Predictions of a model fitted to DFT for possibly hypothetical materials

ZnSi(PO4)2 (C2/m) was studied in ML-r²SCAN, where its second-order elastic constant C44 equals 64.3 GPa.
Within ML-r2SCAN+U shifted to the HSE06 gap, Rb2CoNpO6 (I4/mmm) is found to have a long-wavelength Δn of 0.198.